GaTlSeS (space group #24), Si at the Ga position, in the growth that favours it most | ML-r²SCAN with HSE06 band edges (remark: further charges may be stable) | formation energy with the Fermi level at midgap 0.32 eV
MgGeN2 (space group Pna21), Ge on N's site, in the growth that favours it most | ML-r²SCAN with HSE06 band edges (remark: further charges may be stable) | formation energy with the Fermi level at midgap 4.73 eV
Sc2GeO5 (space group C2/c), Zn on Sc's site | an ML model of the study of a defect (r²SCAN, against HSE06's band edges, with one trapped carrier's self-interaction removed) (remark: further charges may be stable) | defect formation energy at mid-gap under the most favorable growth conditions 0.32 eV
ScSbS₃ (space group #11), antisite Sc on the Sb sublattice, in the growth that favours it most | ML-r²SCAN+rVV10 with HSE06 band edges (remark: further charges may be stable) | formation energy with the Fermi level at midgap 0.15 eV
AlLiSi₂C₃ (space group #36), antisite Al on the Li sublattice, in the growth that favours it most | ML-r²SCAN with HSE06 band edges (remark: further charges may be stable) | formation energy with the Fermi level at midgap 2.19 eV
Sb₂Te₂Se (space group #166), S at the Se position, in the growth that favours it most | ML-r²SCAN+rVV10 with HSE06 band edges (remark: further charges may be stable) | formation energy with the Fermi level at midgap 0.32 eV
Nb₂Ca₄O₉ (space group #14), N at the O position, in the growth that favours it most | ML-r²SCAN with HSE06 band edges (remark: further charges may be stable) | formation energy with the Fermi level at midgap 1.85 eV
RbIn4BiSe2S4 (space group C2/c), Bi vacancy | an ML model of the study of a defect (r²SCAN, against HSE06's band edges) (remark: further charges may be stable) | defect formation energy at mid-gap under the most favorable growth conditions 1.09 eV
BiLi₂SbSe₄ (space group #11), interstitial Hg | an ML model of the study of a defect (r²SCAN, against HSE06's band edges) (remark: further charges may be stable) | defect formation energy at mid-gap under the most favorable growth conditions 1.41 eV
Cd3Se2S (space group Cc), Sb on S's site, in the growth that favours it most | ML-r²SCAN+rVV10 with HSE06 band edges (remark: further charges may be stable) | formation energy with the Fermi level at midgap 1.28 eV
CaMgTi2O6 (space group R3), interstitial Cu | an ML model of the study of a defect (r²SCAN, against HSE06's band edges) (remark: further charges may be stable) | defect formation energy at mid-gap under the most favorable growth conditions 1.91 eV
ordered Sb₂Se₂.₂₅S₀.₇₅ (space group #2), interstitial Li | an ML model of the study of a defect (r²SCAN+rVV10, against HSE06's band edges) (remark: further charges may be stable) | defect formation energy at mid-gap under the most favorable growth conditions 0.38 eV
BeKPO₄ (space group #33), Al at the Be position, in the growth that favours it most | ML-r²SCAN with HSE06 band edges (remark: further charges may be stable) | formation energy with the Fermi level at midgap 0.16 eV
gamma-MnP₄, interstitial H, in the growth that favours it most | ML-r²SCAN with HSE06 band edges (remark: further charges may be stable) | formation energy with the Fermi level at midgap 1.49 eV
ScBi₃O₆ (space group #148), Mg at the Bi position | an ML model of the study of a defect (r²SCAN, against HSE06's band edges) (remark: further charges may be stable) | defect formation energy at mid-gap under the most favorable growth conditions 0.47 eV
NbInO₄ (space group #63), O vacancy defect, in the growth that favours it most | ML-r²SCAN with HSE06 band edges (remark: further charges may be stable) | formation energy with the Fermi level at midgap 1.63 eV
Cr₂MnK₂S₆ (space group #12), Sn at the Cr position, in the growth that favours it most | ML-r²SCAN+rVV10 with HSE06 band edges (remark: further charges may be stable) | formation energy with the Fermi level at midgap 0.45 eV
ZnZrO3 (space group R3c), Al on Zr's site | an ML model of the study of a defect (r²SCAN, against HSE06's band edges) (remark: further charges may be stable) | defect formation energy at mid-gap under the most favorable growth conditions 0.58 eV
Ga₂CuAsS₂ (space group #119), N at the As position, in the growth that favours it most | ML-r²SCAN with HSE06 band edges (remark: further charges may be stable) | formation energy with the Fermi level at midgap 1.10 eV
Cu₂AgAsS₄ (space group #121), B at the As position, in the growth that favours it most | ML-r²SCAN with HSE06 band edges (remark: further charges may be stable) | formation energy with the Fermi level at midgap 0.95 eV
Be2Si5N8 (space group I-4m2), Si on N's site, in the growth that favours it most | ML-r²SCAN with HSE06 band edges (remark: further charges may be stable) | formation energy with the Fermi level at midgap 5.92 eV
InZnAgSe₃ (space group #8), antisite Zn on the Ag sublattice, in the growth that favours it most | ML-r²SCAN+rVV10 with HSE06 band edges (remark: further charges may be stable) | formation energy with the Fermi level at midgap 0.16 eV
Ga₅AgTe₈ (space group #111), Ga interstitial, in the growth that favours it most | ML-r²SCAN+rVV10 with HSE06 band edges (remark: further charges may be stable) | formation energy with the Fermi level at midgap 1.59 eV
Ca₅As₂O₂ (space group #46), O vacancy defect, in the growth that favours it most | ML-r²SCAN+rVV10 with HSE06 band edges (remark: further charges may be stable) | formation energy with the Fermi level at midgap 0.53 eV
V₂O₅ (space group #62), Mo at the vanadium position | an ML model of the study of a defect (r²SCAN+rVV10, against HSE06's band edges) (remark: further charges may be stable) | defect formation energy at mid-gap under the most favorable growth conditions -0.82 eV
CrSi₂N₄ (space group #160), P at the N position, in the growth that favours it most | ML-r²SCAN with HSE06 band edges (remark: further charges may be stable) | formation energy with the Fermi level at midgap 2.70 eV
Ta₃LaO₉ (space group #12), Mg at the La position, in the growth that favours it most | ML-r²SCAN with HSE06 band edges (remark: further charges may be stable) | formation energy with the Fermi level at midgap 1.92 eV
cubic spinel In₅AgS₈ (space group #216), La at the In position, in the growth that favours it most | ML-r²SCAN with HSE06 band edges (remark: further charges may be stable) | formation energy with the Fermi level at midgap 0.77 eV
CaAs (space group #189), interstitial H, in the growth that favours it most | ML-r²SCAN+rVV10 with HSE06 band edges (remark: further charges may be stable) | formation energy with the Fermi level at midgap 0.74 eV
K3VO3S (space group P21/m), F on O's site, in the growth that favours it most | ML-r²SCAN with HSE06 band edges (remark: further charges may be stable) | formation energy with the Fermi level at midgap 0.81 eV
InMg₂AgSe₄ (space group #8), interstitial Si | an ML model of the study of a defect (r²SCAN+rVV10, against HSE06's band edges) (remark: further charges may be stable) | defect formation energy at mid-gap under the most favorable growth conditions 2.71 eV
CdP₂ (space group #96), Ge at the P position | an ML model of the study of a defect (r²SCAN, against HSE06's band edges) (remark: further charges may be stable) | defect formation energy at mid-gap under the most favorable growth conditions 0.81 eV